Properties predicted by machine learning for real and hypothetical materials (not calculations).

SrB2Sc2O7 in I4/mmm, No. 139 was studied in ML-r²SCAN, where its ΔH_f equals -3.3 eV per atom.

Ca2Hf4C3N3 in P-3m1, No. 164 was studied in ML-r²SCAN, where its ΔH_f equals -1.3 eV per atom.

Within ML-r2SCAN+U, TmCu3Ni4O12 in Im-3 is found to have a ΔH_f of -1.3 eV per atom.

Within ML-r²SCAN, Cu2InSb in Pmmn, No. 59 is found to have a ΔH_f of 0.0 eV per atom.

Within ML-r²SCAN, Sc2Pt4InAs3 in P-4m2 is found to have a ΔH_f of -0.7 eV per atom.

PSnF5 in Pbca, No. 61 was studied in ML-r2SCAN+rVV10, where its ΔH_f equals -2.5 eV per atom.

Within ML-r2SCAN+rVV10, Nb2AlCoSi2 in P4/mmm, No. 123 is found to have a ΔH_f of -0.5 eV per atom.

Mg2Zn5AlOCl15 in Pmm2 was studied in ML-r²SCAN, where its ΔH_f equals -1.7 eV per atom.